formula & functional & remark & separation work [J m-2] \\
\hline
zirconium monosilicide (010) (Cmcm) covered by BBO (11-20) (R3c) & ML-r2SCAN+rVV10 & this method failed a lab check & 0.92 \\
ruthenium diselenide (100) (Pa-3) covered by BaAgP (10-10) (P6_3/mmc) & ML-r2SCAN+rVV10 & this method failed a lab check & 0.93 \\
ruthenium dioxide (101) (P4_2/mnm) covered by lanthanum (0001) (P6_3/mmc), coincidence cell 3 & ML-r2SCAN+rVV10 & this method failed a lab check & 4.89 \\
I-42d SiO2(100) on Fm-3m CaSe(100), fit 2 & ML-r2SCAN+rVV10 & this method failed a lab check & 1.43 \\
indium oxide (110) (Ia-3) covered by ScAlN2 (110) (Pmc2_1) [wurtzite (10-10)] & ML-r2SCAN+rVV10 & this method failed a lab check & 2.57 \\
Sr2In2O5 (100) (Ima2) covered by potassium bromide (110) (Fm-3m) & ML-r2SCAN+rVV10 & this method failed a lab check & 0.83 \\
ditellurium pentoxide (10-1) (P2_1) covered by yttrium fluoride (101) (Pnma) & ML-r2SCAN+rVV10 & this method failed a lab check & 0.87 \\
NaInS2 (10-14) (R-3m) covered by tantalum monoboride (010) (Cmcm) & ML-r2SCAN+rVV10 & this method failed a lab check & 2.68 \\
Cmcm BaPd(010) on P213 RuSi(100) & ML-r2SCAN+rVV10 & this method failed a lab check & 1.97 \\
Y2MoO6 (100) (C2/c) covered by tantalum nitride (10-11) (P-62m) & ML-r2SCAN+rVV10 & this method failed a lab check & 1.91 \\
indium arsenide (100) (F-43m) covered by silver subfluoride (10-10) (P-3m1) & ML-r2SCAN+rVV10 & this method failed a lab check & 1.42 \\
Im-3m V(100) on R-3m AgFeO2(01-12) & ML-r2SCAN+rVV10 & this method failed a lab check & 3.65 \\
aluminum phosphide (110) (F-43m) covered by AgScSe2 (0001) (P-3m1) & ML-r2SCAN+rVV10 & this method failed a lab check & 0.80 \\
Pm-3m TiRu(111) on Cmcm BaZnOS(110) & ML-r2SCAN+rVV10 & this method failed a lab check & 2.83 \\
alumina (0001) (R-3c) covered by cadmium metaarsenate (10-11) (P-31m) & ML-r2SCAN+rVV10 & this method failed a lab check & 1.37 \\
Sr3P2O8 (01-12) (R-3m) covered by cobalt (0001) (P6_3/mmc), coincidence cell 2 & ML-r2SCAN+rVV10 & this method failed a lab check & 0.79 \\
nickel diantimonide (101) (Pnnm) covered by ZrRu (100) (Pm-3m) & ML-r2SCAN+rVV10 & this method failed a lab check & 3.24 \\
P63/mmc BN(0001) on Fd-3m La2Zr2O7(110) & ML-r2SCAN+rVV10 & this method failed a lab check & 0.37 \\
Im-3m Na(110) on P63/mmc Li3P(0001) & ML-r2SCAN+rVV10 & this method failed a lab check & 0.40 \\
strontium bismuth tantalate (110) (Cmc2_1) covered by zirconia (001) (P4_2/nmc) & ML-r2SCAN+rVV10 & this method failed a lab check & 1.34 \\
Pnma Mg2SiO4(101) on Pm-3m ScRh3(110), fit 4 & ML-r2SCAN+rVV10 & this method failed a lab check & 2.26 \\
R-3m RbLuO2(10-14) on P3121 BaZnO2(10-10) & ML-r2SCAN+rVV10 & this method failed a lab check & 1.23 \\
sodium bromide (110) (Fm-3m) covered by zinc aluminum selenide (100) (I-4), coincidence cell 2 & ML-r2SCAN+rVV10 & this method failed a lab check & 0.17 \\
Sr3SiO (010) (Pnma) covered by magnesium (0001) (P6_3/mmc) & ML-r2SCAN+rVV10 & this method failed a lab check & 0.85 \\